BaMo4O8(PO4)2 [I-42m] was studied in ML-r2SCAN+U, where its electron effective mass m* equals 7 m₀.

Tl2TiH6 [I4/mmm] was studied in ML-r2SCAN+rVV10, where its electron effective mass m* equals 0.9 m₀.